Estimated by a model fitted to DFT

With surrogate HSE06, we obtain for substitutional Mg complexed with Fe in an interstitial position in elemental silicon-I a binding energy E$_{b}$ (E$_{F}$ at midgap, positive = bound) of 1.42 eV.
Calculations on a missing Zr atom complexed with vanadium in an interstitial position in zircon (ZrSiO$_{4}$) with ML-HSE06 yield a binding energy E$_{b}$ ((v$_\text{Zr}$-vanadium$_\text{i}$)$^{+3}$ formed from v$_\text{Zr}^{0}$ + vanadium$_\text{i}^{+3}$, positive = bound) of 3.05 eV.
With ML-predicted HSE06, we obtain for a Mo substitutional on W complexed with Cr in an interstitial position in 2H-tungsten(IV) selenide in P6$_{3}$/mmc a binding energy E$_{b}$ (E$_{F}$ at the VBM, positive = bound) of 0.02 eV.
Calculations on substitutional Te complexed with F in an interstitial position in diamond (carbon) with ML-predicted HSE06 yield a binding energy E$_{b}$ ((Te$_\text{C}$-F$_\text{i}$)$^{+1}$ formed from Te$_\text{C}^{+2}$ + F$_\text{i}^{-1}$, positive = bound) of 2.61 eV.
With ML-HSE06, we obtain for a Mg substitutional on Ga complexed with a Se substitutional on N in wurtzite gallium mononitride a binding energy E$_{b}$ (E$_{F}$ at midgap, positive = bound) of 0.62 eV.
With ML-predicted HSE06, we obtain for a B substitutional on Ga complexed with a Ge substitutional on Ga in zinc blende gallium monophosphide a binding energy E$_{b}$ ((B$_\text{Ga}$-Ge$_\text{Ga}$)$^{+1}$ formed from B$_\text{Ga}^{0}$ + Ge$_\text{Ga}^{+1}$, positive = bound) of -0.01 eV.
With ML-HSE06, we obtain for Al on In's site next to P on In's site in bixbyite In2O3 in Ia-3 a binding energy E$_{b}$ ((Al$_\text{In}$-P$_\text{In}$)$^{+2}$ formed from Al$_\text{In}^{0}$ + P$_\text{In}^{+2}$, positive = bound) of 0.35 eV.
With surrogate HSE06, we obtain for a Ga substitutional on Sc complexed with a Ti substitutional on Sc in cubic scandium sesquioxide a binding energy E$_{b}$ ((Ga$_\text{Sc}$-Ti$_\text{Sc}$)$^{-3}$ formed from Ga$_\text{Sc}^{-2}$ + Ti$_\text{Sc}^{-1}$, positive = bound) of -0.2 eV.
Calculations on a Fe substitutional on Al complexed with a Na substitutional on Al in α-aluminum(III) oxide in R$\bar{3}$c with surrogate HSE06 yield a binding energy E$_{b}$ ((Fe$_\text{Al}$-Na$_\text{Al}$)$^{-1}$ formed from Fe$_\text{Al}^{0}$ + Na$_\text{Al}^{-1}$, positive = bound) of 1.02 eV.
With surrogate HSE06, we obtain for H in an interstitial position complexed with a native Zn interstitial in B4 zinc monoxide a binding energy E$_{b}$ (E$_{F}$ at the VBM, positive = bound) of -0.88 eV.
With surrogate HSE06, we obtain for a Cd substitutional on Hf complexed with a Si substitutional on Hf in monoclinic hafnium(IV) oxide a binding energy E$_{b}$ ((Cd$_\text{Hf}$-Si$_\text{Hf}$)$^{+1}$ formed from Cd$_\text{Hf}^{0}$ + Si$_\text{Hf}^{+1}$, positive = bound) of 0.92 eV.
Calculations on C on Ga's site next to Cu on Ga's site in zinc-blende GaAs in F-43m with estimated HSE06 yield a binding energy E$_{b}$ (E$_{F}$ at the CBM, positive = bound) of 0.62 eV.